Estimated by a model fitted to DFT

formula	space group	system	theory	remark	result
4H-silicon carbide	-	Ti replacing Si paired with Se replacing Si (Ti_Si–Se_Si)	surrogate HSE06	-	pair binding energy (Se_Si (q = +2) + Ti_Si (q = 0) → (Se_Si–Ti_Si) (q = +2), positive = bound) 0.11 eV
monoclinic hafnia	P2_1/c	N interstitial paired with Te replacing O (N_i–Te_O)	surrogate HSE06	shallow levels aren't counted	(−/3−) charge transition level above the VBM 3.73 eV